# A fitted model's guesses for possibly hypothetical materials (not calculations)

compound  space group  system  theory  formation energy of a pair of neighbouring anti-site defects [eV]
AlCrC₂  P6₃/mmc, hexagonal  Cr/Al site exchange, charge: 0  ML-r2SCAN meta-GGA  1.00
Ti₃GaN  Pm-3m, cubic  Ga/Ti site exchange, charge: 0  ML-r2SCAN meta-GGA  2.55
CdCrO₄  Cmcm, orthorhombic  Cd/Cr site exchange, charge: 0  ML-r²SCAN+U  4.83
Ba₃Al₃TaSi₂O₁₄  P321, trigonal  Al/Si site exchange, charge: 0  ML-r2SCAN meta-GGA  1.01
Ca3TlO6  R-3  Ca and Tl on each other's sites, charge: 0  ML-r2SCAN meta-GGA  0.71
Ta₃Ir₂  P4/mbm, tetragonal  Ir/Ta site exchange, charge: 0  ML-r2SCAN meta-GGA  2.20
FePtInO₅  R3m, rhombohedral  Pt/Fe site exchange, charge: 0  ML-r²SCAN+U  0.88
CuAuSi  F-43m  Si and Au on each other's sites, charge: 0  ML-r2SCAN meta-GGA  0.50
BHgO₄  C2/m, monoclinic  B/Hg site exchange, charge: 0  ML-r2SCAN meta-GGA  2.63
La₅Mn₃N₈  Pmmm, orthorhombic  Mn/La site exchange, charge: 0  ML-r2SCAN meta-GGA  3.81
Rh₃Sn₇  Im-3m, cubic  Sn/Rh site exchange, charge: 0  ML-r2SCAN meta-GGA  2.94
Mg₂Ga  P-62c, hexagonal  Ga/Mg site exchange, charge: 0  ML-r2SCAN meta-GGA  0.83
PdZn₂  I4/mcm, tetragonal  Pd/Zn site exchange, charge: 0  ML-r2SCAN meta-GGA  0.90
SrMgPt  P4/nmm, tetragonal  Pt/Mg site exchange, charge: 0  ML-r²SCAN+rVV10  3.06
Bi₂CrO₆  R3m, rhombohedral  Cr/Bi site exchange, charge: 0  ML-r²SCAN+U  2.69
HfGeO4  P212121  Hf and Ge on each other's sites, charge: 0  ML-r2SCAN meta-GGA  1.47
Ba₂Mg₂CuP₃  P6₃/mmc, hexagonal  Cu/Mg site exchange, charge: 0  ML-r2SCAN meta-GGA  0.97
Ba₄Y₂Cu₆O₁₃  Fmmm, orthorhombic  Ba/Y site exchange, charge: 0  ML-r2SCAN meta-GGA  1.83
CaFe₂O₄  Pmmn, orthorhombic  O/Fe site exchange, charge: 0  ML-r2SCAN meta-GGA  6.28
η-Ti₃NiAl₂O  -  Al/Ni site exchange, charge: 0  ML-r2SCAN meta-GGA  1.24
PdSi₆₄  R-3m, rhombohedral  Pd/Si site exchange, charge: 0  ML-r2SCAN meta-GGA  1.67
Nb₂Ru₃Pd  P4/mmm, tetragonal  Nb/Pd site exchange, charge: 0  ML-r2SCAN meta-GGA  0.46
Pt₃InSn₅  Imm2, orthorhombic  In/Sn site exchange, charge: 0  ML-r2SCAN meta-GGA  0.05
YMg₂Ni  Cmcm, orthorhombic  Ni/Mg site exchange, charge: 0  ML-r2SCAN meta-GGA  1.40
MgAu₃Al₅  C2/c, monoclinic  Au/Mg site exchange, charge: 0  ML-r2SCAN meta-GGA  1.36
CaMn₆Cu₆  P6/mmm, hexagonal  Ca/Cu site exchange, charge: 0  ML-r2SCAN meta-GGA  1.87
Mo₃Pt  Pm-3m, cubic  Mo/Pt site exchange, charge: 0  ML-r2SCAN meta-GGA  0.70
RuIr₃O₈  Immm, orthorhombic  Ir/Ru site exchange, charge: 0  ML-r2SCAN meta-GGA  -0.04
La3CrIn10Ge5Bi12  P4/mmm  La and Cr on each other's sites, charge: 0  ML-r²SCAN+rVV10  1.25
ScSn₂Mg  P4/mmm, tetragonal  Mg/Sn site exchange, charge: 0  ML-r2SCAN meta-GGA  0.39
Sc₂OsC₂  Pnma, orthorhombic  C/Os site exchange, charge: 0  ML-r2SCAN meta-GGA  4.45
Hf₃GaPoGe₃  P4/mmm, tetragonal  Hf/Ge site exchange, charge: 0  ML-r2SCAN meta-GGA  2.51